At the ML-r2SCAN+U and HSE06 level, Ra2CrTaO6 in #12 shows a static dielectric constant of 24.1.

At the ML-HSE06 level, HfRhAs in F-43m shows a static dielectric constant of 19.9.